Machine-learning estimates, not calculations

| Crystal | Space group | Case | Theory | Result |
|---|---|---|---|---|
| Ga2O3 | C2/m | interstitial N with charge -1, β-phase | ML-predicted r2SCAN | migration barrier 1.4 eV |
| Si | Fd-3m | vacancy-mediated silver diffusion, diamond-cubic, on Si's site, paired with a vacancy of Si, charge +1 | surrogate r2SCAN | diffusion barrier 1.24 eV |
| Al | Fm-3m | vacancy-mediated Ga_Al (V_Al partner), fcc | estimated r2SCAN | migration barrier 0.85 eV |
| Si2N2O | Cmc21 | interstitially diffusing Se [-2], orthorhombic | estimated r2SCAN | rate-limiting migration barrier 0.96 eV |
| Y2O3 | Ia-3 | chlorine migration by the vacancy mechanism, bixbyite, on O's site, paired with a vacancy of O, charge +3 | surrogate r2SCAN | migration barrier 1.78 eV |
| SiC | F-43m | vacancy-assisted K on Si sites (with V_Si) [+1], 3C | ML-predicted r2SCAN | diffusion barrier 5.1 eV |
| zinc-blende ZnSe | - | diffusing Ta interstitials with charge +1 | surrogate r2SCAN | long-range migration barrier 1.1 eV |
| MgO | Fm-3m | migration of interstitial Sc, rock-salt, charge +1 | ML-predicted r2SCAN | activation energy for migration 1.21 eV |
| AlAs | - | interstitial S atom, q = -2, zinc-blende | surrogate HSE06 | diffusion barrier 1.35 eV |
| CaF2 | Fm-3m | interstitial Pd diffusion, fluorite-type, charge +2 | ML-estimated HSE06 | activation energy for migration 2.09 eV |
| wurtzite GaN | - | mobile interstitial Y, q = +3 | ML-predicted HSE06 | migration enthalpy 1.62 eV |
| HfSiO4 | - | +1 state of the interstitial Mn atom, zircon-type | ML-estimated HSE06 | long-range migration barrier 0.63 eV |